Approximate values: calculated results with some random noise added.

Approximate DFT-r2SCAN | the V_O-Al_Si associate in zircon-type HfSiO4 | (+/2+) thermodynamic transition level above the valence band edge | -0.29 eV
For the (3-/2-) thermodynamic transition level above the valence band edge of the V_O-V_O associate in zircon-type ZrSiO4, approximate PBE0 yields about 6.7 eV.
The (2-/0) thermodynamic transition level above the valence band edge obtained with approximate DFT-r2SCAN for the point defect V_Si in quartz (SiO2) (P3221) (remark: the host may rearrange around v_Si(-2)) is 3.30 eV.
Turning to Ga on Si's site next to interstitial C in diamond cubic Si (Fd-3m), the approximate DFT-r2SCAN (-/0) thermodynamic transition level above the valence band edge amounts to about 0.34 eV.
The short answer is that the approximate DFT-r2SCAN (+/2+) thermodynamic transition level above the valence band edge for the Ti_Ga-Si_Ga associate in β-Ga2O3 (C2/m) is 3.0 eV.
When the V_F-O_F associate in α-CaF2 is treated with approximate DFT-r2SCAN, the (0/+) thermodynamic transition level above the valence band edge is 2.60 eV.
Using approximate DFT-HSE06, we find that the (0/+) thermodynamic transition level above the valence band edge for the Li_Be-B_Be associate in wurtzite BeO is -0.12 eV.
We consider the O_i-H_i associate in o-HfO2 (Pca21), for which the approximate PBE0 (3-/-) thermodynamic transition level above the valence band edge is 4.62 eV.
Here the (0/+) thermodynamic transition level above the valence band edge for the Zr_Hf-Ta_Hf associate in monoclinic HfO2 (P21/c) is given by approximate DFT-r2SCAN as 3.74 eV.
Turning to the V_La-Si_La associate in hexagonal La2O3 (remark: the host may rearrange around Si_La–v_La(+1); Si_La–v_La can rearrange into a lower defect), the approximate DFT-r2SCAN (2-/+) thermodynamic transition level above the valence band edge amounts to 0.2 eV.
Next is the H_i-Si_Y associate in cubic Y2O3, where approximate DFT-HSE06 puts the (0/2+) thermodynamic transition level above the valence band edge at about 3.2 eV.
Our approximate DFT-r2SCAN estimate of the (4+/5+) thermodynamic transition level above the valence band edge for the N_O-F_O associate in ferroelectric orthorhombic HfO2 (remark: F_O–N_O(+5) may not be converged) is about 0.0 eV.
In the approximate DFT-r2SCAN description of the C_As-Be_Al associate in AlAs, the (2-/-) thermodynamic transition level above the valence band edge is -0.22 eV.
The approximate DFT-r2SCAN value of the (-/0) thermodynamic transition level above the valence band edge for the Na_Mg-Na_Mg associate in MgO is about 0.4 eV.
